crystal; space group; system; functional; remark; result
trigonal Nb₃C₂(011̄7); P3̄m1; -; an ML model of the study of adsorption in HSE06 (starting from r2SCAN's structures); -; H adsorption energy (HSE06) -1.33 eV
rhombohedral Mn₃Zn₉Ni₄Au₄; R3m; -; ML-r²SCAN; -; bulk elastic modulus 132 GPa
α-Al(100) on rhombohedral RbPrSe₂(0001); -; -; ML-r2SCAN+rVV10 with HSE06 band edges; "this method failed a lab check; 4f levels left out"; Φ_Bn 2.45 eV
Ba4SbAsO; Cmcm; -; ML-r2SCAN+rVV10; -; m_e* 0.30 m0
Ba0.5Sr0.5Hf0.25Ti0.75O3/La0.5Bi0.5In0.5Y0.5O3 on Ba0.5Ca0.5ZrO3(001); -; -; an ML model of a dielectric-dependent hybrid with spin–orbit coupling; this method failed a lab check; conduction-band edge of the second layer above that of the first layer 1.33 eV
Hf3W2As6; Amm2; (001) surface; ML-r²SCAN; -; surface energy γ 0.88 J m-2
monoclinic Ba₈CaZn₃Ir₄; C2/c; -; ML-r²SCAN; without LO-TO splitting; top zone-centre optical mode 203 1/cm
amorphous Sb56Ge13Te31; -; -; ML-r2SCAN+rVV10; a learned potential made the glass; mass density (ρ) 5.96 g cm⁻³
monoclinic B₁₂H₁₆Br₂P₂Li₂O₇S₂; C2; -; ML-r2SCAN+rVV10; -; m_e* 2.74 m0
β-(Al₀.₃₇₅Ga₀.₆₂₅)₂O₃–β-Al₀.₂₅In₀.₂₅Ga₁.₅O₃ heterointerface, (2̄01) orientation, at the in-plane lattice constant of β-Al₀.₅Ga₁.₅O₃; -; -; an ML model of a dielectric-dependent hybrid with spin–orbit coupling; this method failed a lab check; conduction-band edge of the second layer above that of the first layer -0.52 eV
InAsP (P content 87.5%)–In₀.₃₇₅Ga₀.₆₂₅As₀.₉₃₇₅P₀.₀₆₂₅ heterointerface, (110) orientation, at the in-plane lattice constant of Ge; -; -; ML-HSE06 with spin–orbit coupling; this method failed a lab check; valence-band edge of the first layer above that of the second layer -0.28 eV
antifluorite Be₂C(111)/monoclinic HfO₂(111̄); -; -; ML-r2SCAN+rVV10 with HSE06 band edges; -; valence-band edge of the film above that of the substrate 4.17 eV